At the ML-r2SCAN+rVV10 level, a neutral selenium vacancy defect (VSe) in tetragonal Cd3ZnSe4 [I-42m] (Se-rich) shows a formation energy before relaxation of 3.88 eV. According to ML-r2SCAN+rVV10, a neutral gold vacancy defect (VAu) in orthorhombic AsP2Au3Se8S4 [Pna21] (Au-rich) has a formation energy before relaxation of 1.57 eV. At the ML-r2SCAN meta-GGA level, a neutral aluminum vacancy defect (VAl) in trigonal BaAl2Ge2 [P-3m1] (Al-rich) shows a formation energy before relaxation of 2.50 eV. At the ML-r2SCAN meta-GGA level, a neutral iron vacancy defect (VFe) in orthorhombic LuZr2Mn2Fe2B [Pnma] (Fe-rich) shows a formation energy before relaxation of 1.62 eV. At the ML-r2SCAN meta-GGA level, a neutral nickel vacancy defect (VNi) in orthorhombic Ni2CoGa [Imm2] (Ni-rich) shows a formation energy before relaxation of 1.14 eV. At the ML-r2SCAN meta-GGA level, a neutral O vacancy in BaGe4O9 [P-6c2] (O-rich) shows a formation energy before relaxation of 4.56 eV. At the ML-r2SCAN meta-GGA level, a neutral iron vacancy defect (VFe) in ε-triiron nitride (Fe-rich) shows a formation energy before relaxation of 1.12 eV. According to ML-r2SCAN meta-GGA, a neutral vanadium vacancy defect (Va_V) in triclinic scandium vanadate [P-1] (V-rich) has a formation energy before relaxation of 17.2 eV.